Approximate values from a learned model for known or invented materials.

Within ML-r²SCAN, LaAl4C3N [Cm] is found to have a hole effective mass of 0.97 m₀.
Mg4TiV3O11 [Cm] was studied in ML-r²SCAN+U, where its hole effective mass equals 7.2 m₀.
Within ML-r²SCAN+rVV10, Sr₂CuO₂Br₂ [I4/mmm, #139] is found to have a hole effective mass of 0.55 m₀.
CsLiPu2S4 [Cmcm] was studied in ML-r²SCAN+rVV10, where its hole effective mass equals 2.29 m₀.
MgAl₂S₂Se₂ [P1, #1] was studied in ML-r²SCAN+rVV10, where its hole effective mass equals 2.08 m₀.
C₃H₇N₃O₃S [P2₁/c, #14] was studied in ML-r²SCAN+rVV10, where its hole effective mass equals 8.5 m₀.
Within ML-r²SCAN, BiSnSbS₆ [P312, #149] is found to have a hole effective mass of 1.02 m₀.
Within ML-r²SCAN+U, Ba₂CoF₆ [I4/mmm, #139] is found to have a hole effective mass of 31.0 m₀.
CsNiMoF7 [P1] was studied in ML-r²SCAN+U, where its hole effective mass equals 27.2 m₀.
Within ML-r²SCAN+rVV10, Sr₄PbTe₅ [P-62m, #189] is found to have a hole effective mass of 0.64 m₀.
Within ML-r²SCAN, rubidium tetrafluoroaurate [Immm, #71] is found to have a hole effective mass of 4.0 m₀.
Within ML-r²SCAN, LaBiV2O8 [Pbca] is found to have a hole effective mass of 4.4 m₀.
Ca₃Mg₁₂CO₁₇ [I4/m, #87] was studied in ML-r²SCAN, averaged at 300 K, over all directions, where its average hole effective mass equals 4.8 m₀.
Ti₃SnO₈ [P312, #149] was studied in ML-r²SCAN+U, where its hole effective mass equals 2.92 m₀.
Within ML-r²SCAN+U, Mn₃V₃Cd₄O₁₄ [P-1, #2] is found to have a hole effective mass of 7.5 m₀.
Within ML-r²SCAN+U, Nb₇V₃Ni₉O₃₄ [P2₁2₁2₁, #19] is found to have a hole effective mass of 12.3 m₀.
Mg₂Sn₂GeS₅ [P-1, #2] was studied in ML-r²SCAN+rVV10, where its hole effective mass equals 0.44 m₀.
Within ML-r²SCAN, Fr₂ZnF₄ [I4/mmm, #139] is found to have a hole effective mass of 2.94 m₀.
Within ML-r²SCAN, Zn₆Cd₄I₁₅Br₉Cl₆ [C2, #5] is found to have a hole effective mass of 3.9 m₀.
Within ML-r²SCAN+U, PdCoF5 [C2/m] is found to have a hole effective mass of 3.4 m₀.
Within ML-r²SCAN, Fr₃Mg₂F₇ [I4/mmm, #139] is found to have a hole effective mass of 7.1 m₀.
MnCaF₄ [P-1, #2] was studied in ML-r²SCAN+U, where its hole effective mass equals 16.0 m₀.
Co₂AgCuF₈ [P-1, #2] was studied in ML-r²SCAN, where its hole effective mass equals 7.2 m₀.
Within ML-r²SCAN+rVV10, auric sulfide [Imm2, #44] is found to have a hole effective mass of 0.79 m₀.
NaAlHf [Pnma] was studied in ML-HSE06 with spin-orbit coupling where it matters, averaged at 300 K, over all directions, where its average effective mass of holes with the HSE06 hybrid functional equals 0.55 m₀.
Within ML-r²SCAN+rVV10, ZrAs₂O₆F₂ [Pbcn, #60] is found to have a hole effective mass of 4.1 m₀.
NaLiSrF₆ [P312, #149] was studied in ML-r²SCAN, where its hole effective mass equals 14.4 m₀.
Within ML-r²SCAN, SbBO₃ [P6₃/m, #176] is found to have a hole effective mass of 1.38 m₀.
CaHf₂O₄ [P1, #1] was studied in ML-r²SCAN+U, where its hole effective mass equals 1.52 m₀.
Fr₄RhO₄ [C2/m, #12] was studied in ML-r²SCAN+rVV10, where its hole effective mass equals 16.2 m₀.
AgBi(CO₃)₂ [C2/c, #15] was studied in ML-r²SCAN, where its hole effective mass equals 6.4 m₀.
Within ML-r²SCAN+rVV10, Rb₃NaZr₂Se₆ [C2/m, #12] is found to have a hole effective mass of 0.77 m₀.